Machine-learning estimates for possibly hypothetical materials.

NiW on amorphous Al2O3 was studied in ML-DFT (r2SCAN) (remark: a learned potential made the glass), where its work of separation W_sep without relaxation equals 1.9 J/m^2.
Within ML-DFT (r2SCAN), Pd in Co at 750 K is found to have a GB segregation free energy of -0.3 eV.
Within ML-DFT (r2SCAN), Cu2MgCr4S8 [R-3m] is found to have an isotropic average of the lattice thermal conductivity tensor at 300 K without isotopic disorder (phonon Boltzmann equation, r2SCAN meta-GGA) of 2.7 W/(m·K).
Na3Pd2BO6 [C2/m] was studied in ML-DFT (r2SCAN), where its shear elastic modulus equals 50 GPa.
Within ML-hybrid DFT (HSE06), Tb2BeGeB6O15 [P63/m] (remark: 4f levels left out) is found to have an estimated band gap of 6.9 eV.
amorphous Al51Si31Sc18 oxynitride with 21% N was studied in ML-DFT (r2SCAN) (remark: a learned potential made the glass), where its formation energy E_f equals -2.7 eV/atom.
Ca2LaPaBi4 [P2/m] was studied in ML-r2SCAN+rVV10, where its electron effective mass m* equals 1.6 mₑ.
C14H14SiN2O5S2 [C2/c] was studied in ML-r2SCAN+rVV10, where its B0 equals 15 GPa.
amorphous Y0.61Si0.27La0.12Ox was studied in an ML model of a learned potential, where its mass density equals 4.7 g/cc.
Within ML-DFT (r2SCAN), amorphous Si-Zn-O-N (cation ratio Si:Zn = 97:3, N/(N+O) = 0.13) (remark: a learned potential made the glass) is found to have a zero-frequency dielectric constant of 4.5.
The (001) face of Cs2HgS2 [P-1] was studied in ML-DFT (r2SCAN), where its valence band maximum below the vacuum level equals 3.8 eV.
Ti and Ni on each other's sites in Ni2TiB2 [Cmmm] (charge: 0) was studied in ML-DFT (r2SCAN), where its formation energy of a pair of neighbouring anti-site defects equals 2.0 eV.